| Formula | Space group | System | Functional | Surface energy per unit area [J/m^2] |
|---|---|---|---|---|
| C₂Co₃Re | P4₃32, no. 212 | (110) surface plane | ML-DFT (r2SCAN) | 2.27 |
| LaTiTaO₆ | P312, no. 149 | (11-20) surface plane | ML-DFT (r2SCAN) | 1.02 |